Rough figures, taken from calculations and perturbed at random

HfO2 (space group Pca21), La on Hf's site next to Ta on Hf's site | approximate HSE06 (remark: some electrons of La_Hf–Ta_Hf(-4) may be the host's own; La_Hf–Ta_Hf(-4) may not be converged; some electrons of Ta_Hf(-3) may be the host's own) | binding energy (positive if they attract) (La_Hf(-1) + Ta_Hf(-3) → La_Hf–Ta_Hf(-4)): -0.31 eV
ZnGaInO4 (space group P2/m), nitrogen-fluorine pair (N_O–F_i), alloy in an ordered configuration | approximate HSE06 (remark: N_O–F_i(0) can rearrange into a lower defect; the host may rearrange around N_O–F_i(0); N_O–F_i can rearrange into a lower defect; F_i can rearrange into a lower defect) | binding energy (positive if they attract) (between neutral defects): 1.67 eV
alpha-quartz SiO2, boron-germanium pair (B_Si–Ge_Si) | approximate HSE06 | binding energy (positive if they attract) (B_Si(-1) + Ge_Si(0) → B_Si–Ge_Si(-1)): -0.04 eV
CdTe, silver-chlorine pair (Ag_Cd–Cl_Te) | approximate HSE06 | binding energy (positive if they attract) (Fermi level at mid-gap): 0.53 eV
beta-Ga2O3, germanium-vacancy pair (Ge_Ga–v_O) | approximate HSE06 | binding energy (positive if they attract) (between neutral defects): 0.54 eV
wurtzite GaN (space group P63mc), Al on Ga's site next to Ca on Ga's site | approximate HSE06 | binding energy (positive if they attract) (Fermi level at mid-gap): 0.11 eV
hexagonal La2O3, aluminum-hydrogen pair (Al_La–H_i) | approximate HSE06 | binding energy (positive if they attract) (between neutral defects): 0.85 eV
4H-SiC, silicon-nitrogen pair (Si_C–N_i) | approximate HSE06 (remark: Si_C–N_i can rearrange into a lower defect; N_i can rearrange into a lower defect) | binding energy (positive if they attract) (Fermi level at mid-gap): 0.95 eV
Si2N2O (space group Cmc21), vacancy of Si next to interstitial H | approximate HSE06 (remark: v_Si–H_i(-3) may not be converged; the host may rearrange around v_Si(-2); v_Si can rearrange into a lower defect) | binding energy (positive if they attract) (v_Si(-2) + H_i(-1) → v_Si–H_i(-3)): 4.56 eV
ordered Hf0.5Zr0.5O2 (space group Pc), magnesium-yttrium pair (Mg_Hf–Y_Hf), alloy in an ordered configuration | approximate HSE06 (remark: Mg_Hf–Y_Hf(-3) can rearrange into a lower defect; Mg_Hf–Y_Hf can rearrange into a lower defect) | binding energy (positive if they attract) (Mg_Hf(-2) + Y_Hf(-1) → Mg_Hf–Y_Hf(-3)): -0.47 eV
alpha-Al2O3, silicon-vacancy pair (Si_Al–v_Al) | approximate HSE06 (remark: Si_Al–v_Al(-4) may not be converged; Si_Al–v_Al can rearrange into a lower defect; v_Al can rearrange into a lower defect) | binding energy (positive if they attract) (Si_Al(-1) + v_Al(-3) → Si_Al–v_Al(-4)): -0.28 eV
ZnO, vacancy-hydrogen pair (v_Zn–H_i) | approximate HSE06 | binding energy (positive if they attract) (v_Zn(-1) + H_i(+1) → v_Zn–H_i(0)): 2.39 eV
C (space group Fd-3m), As on C's site next to a vacancy of C | approximate HSE06 | binding energy (positive if they attract) (As_C(+1) + v_C(0) → As_C–v_C(+1)): 5.34 eV
Ge, indium-vacancy complex (In_Ge–v_Ge) | approximate HSE06 | binding energy (positive if they attract) (In_Ge(-1) + v_Ge(-2) → In_Ge–v_Ge(-3)): 0.95 eV
m-ZrO2, chlorine-hafnium pair (Cl_O–Hf_Zr) | approximate HSE06 | binding energy (positive if they attract) (Cl_O(-1) + Hf_Zr(0) → Cl_O–Hf_Zr(-1)): -0.01 eV
β-Si3N4 (space group P63/m), O on N's site next to Si on N's site | approximate HSE06 | binding energy (positive if they attract) (O_N(+1) + Si_N(+1) → O_N–Si_N(+2)): -0.76 eV
HfSiO4 (space group I41/amd), fluorine-titanium pair (F_O–Ti_Hf) | approximate HSE06 (remark: some electrons of F_O–Ti_Hf(-4) may be the host's own; the host may rearrange around F_O(-1)) | binding energy (positive if they attract) (Fermi level at the conduction band's bottom): -0.5 eV
CuAu-I ordered In0.5Ga0.5As, silicon-vacancy pair (Si_In–v_Ga), alloy in an ordered configuration | approximate HSE06 (remark: Si_In–v_Ga(0) may not be converged; Si_In–v_Ga can rearrange into a lower defect; v_Ga can rearrange into a lower defect) | binding energy (positive if they attract) (between neutral defects): 0.9 eV
Si, indium-antimony pair (In_Si–Sb_Si) | approximate HSE06 | binding energy (positive if they attract) (between neutral defects): 1.95 eV
zinc-blende Si0.5Ge0.5 (space group F-43m), boron-phosphorus pair (B_Si–P_Si), alloy in an ordered configuration | approximate HSE06 (remark: B_Si–P_Si(0) can rearrange into a lower defect; B_Si(-1) can rearrange into a lower defect; P_Si(+1) can rearrange into a lower defect) | binding energy (positive if they attract) (Fermi level at the valence band's top): -0.06 eV
cubic Y2O3 (space group Ia-3), Hf on Y's site next to a vacancy of Y | approximate HSE06 | binding energy (positive if they attract) (Fermi level at mid-gap): 1.2 eV
bixbyite In2O3 (space group Ia-3), Ga on In's site next to Ga on In's site | approximate HSE06 | binding energy (positive if they attract) (Ga_In(0) + Ga_In(0) → Ga_In–Ga_In(0)): 0.12 eV
GaP, nitrogen-hydrogen pair (N_P–H_i) | approximate HSE06 | binding energy (positive if they attract) (N_P(0) + H_i(0) → N_P–H_i(0)): 1.24 eV
Cu2O (space group Pn-3m), Na on Cu's site next to a vacancy of Cu | approximate HSE06 | binding energy (positive if they attract) (Na_Cu(0) + v_Cu(-1) → Na_Cu–v_Cu(-1)): 0.67 eV